Surrogate-model predictions

According to ML-estimated r2SCAN+rVV10, Ta3Al2C(100) [P4_132] on a TaC(100) [Fm-3m] substrate has a work of separation per unit area of 3.39 J/m².
According to ML-estimated r2SCAN+rVV10, Ce(001) on ZnWO4(010) (wolframite structure) (remark: this method failed a lab check: a work of adhesion's change between two substrates) has an interface separation energy of 2.37 J/m².
According to ML-estimated r2SCAN+rVV10, NbGa3(112) [I4/mmm] on an InPO4(011) [Cmcm] substrate (remark: this method failed a lab check: work of separation) has a work of separation per unit area of 1.42 J/m².
According to ML-estimated r2SCAN+rVV10, Pna21 ZnCl2(110) on I41/amd TbVO4(110) has a work of separation per unit area of 0.86 J/m².
According to ML-estimated r2SCAN+rVV10, Nb3Te(100) [Pm-3n] on a FeRh(100) [Pm-3m] substrate has a work of separation per unit area of 4.02 J/m².
At the ML-estimated r2SCAN+rVV10 level, P63mc InN(10-10) on Cmce LaOS(110) shows a work of separation per unit area of 1.37 J/m².
According to ML-estimated r2SCAN+rVV10, NdPt2(110) [Fd-3m] on a LaRh2(110) [Fd-3m] substrate has a work of separation per unit area of 3.85 J/m².
At the ML-estimated r2SCAN+rVV10 level, LiZnP(110) [F-43m] on a Rb2Se(110) [Fm-3m] substrate shows a work of separation per unit area of 0.58 J/m².
At the ML-estimated r2SCAN+rVV10 level, Ca2Si(001) [Pnma] on a MgWO4(110) [P2/c] substrate shows a work of separation per unit area of 1.55 J/m².
At the ML-estimated r2SCAN+rVV10 level, AlN(11-20) [P6_3mc] on a PrN(100) [Fm-3m] substrate shows a work of separation per unit area of 2.48 J/m².
According to ML-estimated r2SCAN+rVV10, LaCuOSe(100) [P4/nmm] on a BeO(10-10) [P6_3mc] substrate has a work of separation per unit area of 0.98 J/m².
According to ML-estimated r2SCAN+rVV10, LaMg2(100) [Fd-3m] on a MoP(10-10) [P-6m2] substrate has a work of separation per unit area of 2.94 J/m².